Estimated by a model fitted to DFT

According to ML-HSE06, a complex of a Cl_C substitution and a Sc_Si substitution in 4H-SiC has a binding energy (positive if they attract) (Cl_C(-1) + Sc_Si(-1) → Cl_C–Sc_Si(-2)) of 0.78 eV.